Estimated by a model fitted to DFT

a NiSi2 (110) [Fm-3m]/Bi2O2Se (103) [I4/mmm] junction was studied in ML-estimated r2SCAN+rVV10 (remark: this method failed a lab check: work of separation), where its W_sep equals 1.15 J/m².

a Mg2Sn (110) [Fm-3m]/Li2S (110) [Fm-3m] junction was studied in ML-estimated r2SCAN+rVV10, where its W_sep equals 0.47 J/m².

Within ML-estimated r2SCAN+rVV10, a Pt (111)/NaCl (110) (rock salt structure) stack (remark: this method failed a lab check: a work of adhesion's change between two substrates) is found to have a W_sep of 0.67 J/m².

Fm-3m Li3Sb(111) on R-3c InBO3(10-14) was studied in ML-estimated r2SCAN+rVV10, where its W_sep equals 1.33 J/m².